Ag7ZnF12 (space group R-3)
functional: ML-HSE06 hybrid DFT
estimated band gap Eg: 0.0 eV

FeGeON (space group P4/nmm)
functional: ML-HSE06 hybrid DFT
estimated band gap Eg: 0.6 eV

MnOS (space group C2/m)
functional: ML-HSE06 hybrid DFT
estimated band gap Eg: 0.8 eV

ScAg7Al6O14 (space group R-3)
functional: ML-HSE06 hybrid DFT
estimated band gap Eg: 2.9 eV

Cs3K3Y2As2P2 (space group Amm2)
functional: ML-HSE06 hybrid DFT
estimated band gap Eg: 1.5 eV

LiTaIrAl (space group Ama2)
functional: ML-HSE06 hybrid DFT
estimated band gap Eg: 1.1 eV

Na2SrY2GeO4(PO4)2 (space group I4_1/acd)
functional: ML-HSE06 hybrid DFT
estimated band gap Eg: 6.1 eV

Cs9Cr2NiO10 (space group P6_222)
functional: ML-HSE06 hybrid DFT
estimated band gap Eg: 2.1 eV

WNiP2 (space group P6_3/mmc)
functional: ML-HSE06 hybrid DFT
estimated band gap Eg: 0.0 eV

Cs2KPuTe2S (space group P4mm)
functional: ML-HSE06 hybrid DFT
estimated band gap Eg: 2.0 eV

Y6IO12 (space group Cc)
functional: ML-HSE06 hybrid DFT
estimated band gap Eg: 1.4 eV

ZnTiO3 (space group R-3c)
functional: ML-HSE06 hybrid DFT
estimated band gap Eg: 4.0 eV